These calculated values have been blurred a little, so none is exact.

Approximate HSE06 predicts the E<sub>mig</sub> within the (0 0 1) plane for C migration by the interstitial mechanism in YOF (R-3m, rhombohedral, charge -2) (remark: At the highest saddle the closed shell isn't the lowest electronic state) to be 2.12 eV.
For migration of the Au<sub>Ti</sub>–V<sub>Ti</sub> pair in titanium nitride (TiN), the ΔE<sub>m</sub> for 3D migration at the approximate r2SCAN level of theory is about 4.13 eV.
If approximate HSE06 is used for Ge<sub>i</sub> diffusion in zinc telluride (ZnTe) (charge state +2), the resulting ΔE<sub>m</sub> for 3D migration is 1.88 eV.
The approximate r2SCAN value of the ΔE<sub>m</sub> for 3D migration for migration of the Fe<sub>B</sub>–V<sub>B</sub> pair in zinc-blende boron nitride (F-43m, charge state -3, unpaired electrons: 1) is about 4.58 eV.
Result for N migration by the interstitial mechanism in MoS2 (P63/mmc, bulk 2H, charge 0, unpaired electrons: 1), approximate HSE06 level, E<sub>mig</sub> within the (0 0 1) plane: 2.84 eV.
In the approximate r2SCAN description of Cu migration by the interstitial mechanism in GaSb (F-43m, zinc-blende, charge +1), the ΔE<sub>m</sub> for 3D migration is 0.67 eV.
Note on Zr migration by the interstitial mechanism in Sc2O3 (Ia-3, bixbyite, charge +2): ΔE<sub>m</sub> for 3D migration with approximate HSE06 is 1.89 eV.
Based on approximate HSE06, the E<sub>mig</sub> within the (0 0 1) plane for Co<sub>i</sub> diffusion in rhombohedral lithium tantalate (R3c, charge state +1, unpaired electrons: 2) is estimated at 1.36 eV.
The approximate HSE06 prediction for the ΔE<sub>m</sub> for 3D migration of Sn<sub>i</sub> diffusion in 3C-silicon carbide (F-43m, charge state +2) (remark: The final single points moved r2SCAN's barrier by +0.29 eV, so it depends on the k-points, or on which electronic state a run finds; In r2SCAN another form that isn't compact lies up to 0.3 eV below the one that the barrier counts from; At the lowest form or the saddle a carrier is only weakly bound, and spreads over much of the supercell; At the highest saddle the closed shell isn't the lowest electronic state) is 4.21 eV.
The approximate HSE06 E<sub>mig</sub> within the (0 0 1) plane for P migration by the interstitial mechanism in La2O3 (P-3m1, hexagonal, charge +5) (remark: The lowest form's or the saddle's largest moves, in the smaller cell and then in HSE06, add up to over 0.8 Å, so HSE06's value is less sure) is 2.74 eV.
Question: For Ca<sub>i</sub> diffusion in orthorhombic disilicon dinitride oxide (Cmc2<sub>1</sub>, charge state +2), what is the E<sub>mig</sub> along [0 0 1] in approximate HSE06? Answer: about 1.21 eV.
Modelling Cr migration by the interstitial mechanism in Si3N4 (P63/m, β-phase, charge +2, unpaired electrons: 4) with approximate r2SCAN, one finds that the E<sub>mig</sub> along [0 0 1] is about 0.17 eV.
In approximate r2SCAN, the ΔE<sub>m</sub> for 3D migration associated with migration of the Cl<sub>O</sub>–V<sub>O</sub> pair in tetragonal strontium titanate (I4/mcm, charge state +3) (remark: The guest and the vacancy have formal charges of one sign, so they may repel, and be kept together only by the definition) is 0.91 eV.
Approximate r2SCAN E<sub>mig</sub> along [0 0 1] for Hf<sub>i</sub> diffusion in rutile germanium dioxide (P4<sub>2</sub>/mnm, charge state +4) (remark: In r2SCAN a form with the displaced host atom further from the guest, or the host further rearranged, lies up to 0.7 eV below the lowest compact form): about 1.6 eV.
As for K<sub>i</sub> diffusion in hexagonal boron nitride (P6<sub>3</sub>/mmc, charge state +1), the E<sub>mig</sub> within the (0 0 1) plane with approximate HSE06 comes out at about 0.2 eV.
